{"compound": "MnBe₃Te₄", "space_group": "P4̄3m", "method": "ML-r2SCAN", "κL (avg., isotopically pure, 300 K, r2SCAN-BTE) [W/(m K)]": 22.9}
{"compound": "Ga₂HgGeTe₄", "space_group": "P1̄", "method": "ML-r²SCAN and r²SCAN+rVV10", "electronic contribution to the dielectric constant": 10.8}
{"compound": "amorphous Mg65In18Si17 oxide", "method": "ML-r²SCAN+rVV10", "remark": "a learned potential made the glass", "Young's modulus (Y) [GPa]": 116}
{"compound": "Zr₃Pt₃Sn₂Sb", "space_group": "Imm2", "method": "ML-r2SCAN", "predicted Eg [eV]": 0.06}
{"compound": "amorphous B41La40Hf19 oxide", "method": "ML-r²SCAN+rVV10", "remark": "a learned potential made the glass", "gravimetric density [g/cm3]": 5.71}
{"compound": "AlMo₃N₅", "space_group": "P2/c", "method": "ML-r2SCAN", "formation energy [eV/atom]": -0.74}
{"compound": "TaZnGaAl", "space_group": "Pnma", "system": "(102) surface", "method": "ML-r2SCAN", "surface energy γ [J/m2]": 1.48}
{"compound": "InSe(0001) [P6̄m2]/trigonal CaZn₂As₂(0001) stack, coincidence cell 2", "method": "ML-r²SCAN+rVV10", "remark": "this method failed a lab check", "work of separation per unit area [J/m2]": 0.35}
{"compound": "Fm-3m SrTe(100) on F-43m CdSe(110)", "method": "ML-r²SCAN+rVV10", "remark": "this method failed a lab check", "work of separation per unit area [J/m2]": 0.41}
{"compound": "non-crystalline In₀.₄₈Zn₀.₄₃Ca₀.₀₉O₀.₆₀₇N₀.₄₂₂", "method": "ML-r²SCAN+rVV10", "remark": "a learned potential made the glass", "Young's modulus (Y) [GPa]": 95}
{"compound": "GdPb₃I₃O₁₅", "space_group": "P6₃", "system": "(101̄0) face, from the bulk band edges", "method": "ML-HSE06", "E_vac − E_VBM [eV]": 7.61}
{"compound": "a-HfO₂ with a crystalline IrRh metal gate", "method": "ML-r2SCAN", "remark": "a learned potential made the glass; this method failed a lab check", "EWF [eV]": 5.00}